Rough figures, taken from calculations and perturbed at random.

With approximate r²SCAN, the complex binding energy for C_Al⁺² + Si_Al⁺¹ -> (C_Al-Si_Al)⁺³ (positive = bound) for C on Al's site next to Si on Al's site in α-Al2O3 (R-3c) is -0.2 eV.
In approximate r²SCAN, the GB segregation free energy associated with Au in the Mo matrix (T = 750 K) is about -1.3 eV.
Q: What is the approximate r²SCAN segregation energy from bulk Si for Br as an interstitial at the interface of Si on Si0.75Ge0.25(001) (0.83×10¹⁴ per cm²) (remark: the alloy is an ordered stand-in)? A: -0.07 eV.
Within the approximate HSE06 approximation, the metastable (-1/-2) thermodynamic transition level below the conduction band edge for a Mg dopant on a Hf site (Mg_Hf) in baddeleyite-type HfO2 takes the value about 4.96 eV.
With the approximate PBE0 functional, the (0/-1) thermodynamic transition level above the valence band edge for a vacancy–Hf defect pair (V_O–Hf_Al) in θ-Al2O3 (C2/m) works out to 6.41 eV.
At the approximate HSE06 level, the ΔE_seg (InP bulk → interface) for Sc in place of Al or In at the interface of In0.5Al0.5As on InP(001) (1.43×10¹⁴ per cm²) is 0.01 eV.
With approximate r²SCAN, the ideal work of separation with unrelaxed surfaces for HfO2 with a crystalline Ti3Au metal gate, with 4.5 O/nm² at the interface (remark: a learned potential made the glass) is 3.63 J/m^2.
The metastable (+4/+3) thermodynamic transition level above the valence band edge that approximate HSE06 assigns to C on O's site next to Ge on Ga's site in beta-Ga2O3 (C2/m) is about 1.87 eV.
For a H–Ta defect pair (H_i–Ta_Zr) in m-ZrO2, the complex binding energy for Fermi level at the conduction band minimum (positive = bound) at the approximate HSE06 level of theory is 0.04 eV.
Approximate r²SCAN | Al2O3 with a largely disordered La3Hf metal gate, with 4.5 O/nm² at the interface (remark: a learned potential made the glass) | ideal work of separation with unrelaxed surfaces | 3.77 J/m^2
Q: What is the approximate r2SCAN with HSE06 band edges hole Schottky barrier for the interface between PdTe and GaN(0001) (remark: this method failed its lab check)? A: about 1.99 eV.
Next is a Ti–P defect pair (Ti_Si–P_Si) in β-Si3N4, where approximate HSE06 puts the complex binding energy for Fermi level at the valence band maximum (positive = bound) at 0.12 eV.
Density functional theory with approximate HSE06 puts the (+1/0) thermodynamic transition level above the valence band edge for B on Ga's site next to Ca on Ga's site in wurtzite GaN (P63mc) at about -0.14 eV.
In the approximate r²SCAN description of interstitial C diffusion in hcp Co, the ΔEm for migration in the (0 0 1) plane is about 2.02 eV.
Here the band offset CBM(second layer) − CBM(first layer) for the β-Al0.5In0.25Ga1.25O3/β-(Al0.125Ga0.875)2O3 heterojunction, pseudomorphic on β-Al0.5In0.25Ga1.25O3(001) is given by approximate dielectric-dependent hybrid+SOC as 0.27 eV.
With approximate HSE06+SOC, the band offset CBM(second layer) − CBM(first layer) for the In0.375Al0.5Ga0.125N/GaN heterojunction, pseudomorphic on GaN(10−10) is about 0.22 eV.
